Learned estimates of DFT results for known or invented materials:

* amorphous Al86Pd10La4 oxide: ML-r2SCAN with HSE06's shift (remark: a learned potential made the glass; this method failed a lab check) estimated Tauc gap 4.33 eV